LaMnAs2 (P4/nmm); ML-r2SCAN; E_form: -1.10 eV atom⁻¹
(010) PtGeSe surface (Pmn2_1); ML-RPBE; H adsorption energy (RPBE): 0.43 eV
Bi7IrSb24Se48 (Cm); ML-r2SCAN+rVV10; modulus of elasticity in shear: 14.0 GPa
(10-14) Sm7MgAs7O29 surface (R32); ML-r2SCAN+rVV10 (remark: 4f levels left out); ionization potential: 6.69 eV
ScAl2I3 (P31m); ML-r2SCAN+rVV10; bulk modulus B_0: 19.1 GPa
NbCr2 on diamond(111); ML-r2SCAN with HSE06 band edges (remark: this method failed a lab check); n-type Schottky barrier height: 4.01 eV
AlxGa1−xAs (x = 0.3125)/Al0.375Ga0.625As0.9375Sb0.0625, strained to GaAs0.375P0.625 (001); ML-HSE06 with spin–orbit coupling (remark: this method failed a lab check); VBO (first layer relative to the second layer): -0.11 eV
Cs2RbTiCl6 (C2/m); ML-HSE06; predicted energy gap: 2.74 eV